Sb(0001)/BaO-terminated BaZrO3(001) stack | ML-r2SCAN+rVV10 with HSE06 band edges | Schottky barrier Φn 3.09 eV
Tl(0001) on PbO(001) (litharge structure) | ML-r2SCAN+rVV10 with HSE06 band edges | Schottky barrier Φn 0.63 eV
Cu(111) on Li2SiO3(100) (lithium metasilicate structure) | ML-r2SCAN+rVV10 with HSE06 band edges | Schottky barrier Φn 3.61 eV
Hf(0001)/KBr(110) stack | ML-r2SCAN+rVV10 with HSE06 band edges | Schottky barrier Φn 1.23 eV
Ru(0001)/LiYF4(112) stack | ML-r2SCAN+rVV10 with HSE06 band edges | Schottky barrier Φn 4.23 eV
La(111)/HfSiO4(101) stack | ML-r2SCAN+rVV10 with HSE06 band edges | Schottky barrier Φn 2.36 eV
W(110)/CuAlO2(01−12) stack | ML-r2SCAN+rVV10 with HSE06 band edges | Schottky barrier Φn 1.86 eV
Sn(100) on Y2O3(110) (bixbyite structure) | ML-r2SCAN+rVV10 with HSE06 band edges | Schottky barrier Φn 2.09 eV
Ru(0001)/CaWO4(001) stack | ML-r2SCAN+rVV10 with HSE06 band edges | Schottky barrier Φn 1.46 eV
Ag(001) on ZnAl2O4(001) (spinel structure) | ML-r2SCAN+rVV10 with HSE06 band edges | Schottky barrier Φn 2.33 eV
RuAl(110)/SnO2(101) stack | ML-r2SCAN+rVV10 with HSE06 band edges | Schottky barrier Φn -0.13 eV
Al3Sc(111) on InTaO4(−111) (wolframite structure) | ML-r2SCAN+rVV10 with HSE06 band edges | Schottky barrier Φn 1.40 eV
CuPd(110) on LiCl(001) (rock salt structure) | ML-r2SCAN+rVV10 with HSE06 band edges | Schottky barrier Φn 4.14 eV
Mo(110)/BaO-terminated BaTiO3(001) stack | ML-r2SCAN+rVV10 with HSE06 band edges | Schottky barrier Φn 0.58 eV
Cr(110)/CaO(001) stack | ML-r2SCAN+rVV10 with HSE06 band edges | Schottky barrier Φn 2.04 eV
Pd(111)/rutile-type GeO2(101) stack | ML-r2SCAN+rVV10 with HSE06 band edges | Schottky barrier Φn 1.00 eV
Mo(110)/KBr(110) stack | ML-r2SCAN+rVV10 with HSE06 band edges | Schottky barrier Φn 1.47 eV
TiAl(101)/corundum-type Ga2O3(11−20) stack | ML-r2SCAN+rVV10 with HSE06 band edges | Schottky barrier Φn 0.19 eV
K(110)/LiYF4(112) stack | ML-r2SCAN+rVV10 with HSE06 band edges | Schottky barrier Φn 1.91 eV
Y(0001) on C(111) (diamond structure) | ML-r2SCAN+rVV10 with HSE06 band edges | Schottky barrier Φn 3.88 eV
CuZn(110)/ScPO4(100) stack | ML-r2SCAN+rVV10 with HSE06 band edges | Schottky barrier Φn 2.04 eV
Al(111)/α-cristobalite-type SiO2(101) stack | ML-r2SCAN+rVV10 with HSE06 band edges | Schottky barrier Φn 3.25 eV
V(110) on Ta2O5(100) (B-type pentoxide structure) | ML-r2SCAN+rVV10 with HSE06 band edges | Schottky barrier Φn 0.82 eV
Al3Sc(111)/LiF(001) stack | ML-r2SCAN+rVV10 with HSE06 band edges | Schottky barrier Φn 5.30 eV
Fe(110)/AlPO4(10−12) stack | ML-r2SCAN+rVV10 with HSE06 band edges | Schottky barrier Φn 2.87 eV
Pb(001)/ZnO(11−20) stack | ML-r2SCAN+rVV10 with HSE06 band edges | Schottky barrier Φn -0.06 eV
CoAl(110)/LaPO4(010) stack | ML-r2SCAN+rVV10 with HSE06 band edges | Schottky barrier Φn 3.47 eV
Re(0001) on C(111) (diamond structure) | ML-r2SCAN+rVV10 with HSE06 band edges | Schottky barrier Φn 4.06 eV
Tl(0001) on NaTaO3(001) (orthorhombic perovskite structure) | ML-r2SCAN+rVV10 with HSE06 band edges | Schottky barrier Φn 0.10 eV
Cr(110)/β-silicon nitride-type Si3N4(0001) stack | ML-r2SCAN+rVV10 with HSE06 band edges | Schottky barrier Φn 3.53 eV
V(110)/LaGaO3(120) stack | ML-r2SCAN+rVV10 with HSE06 band edges | Schottky barrier Φn 1.62 eV
Ni(001)/PbO(001) stack | ML-r2SCAN+rVV10 with HSE06 band edges | Schottky barrier Φn 0.73 eV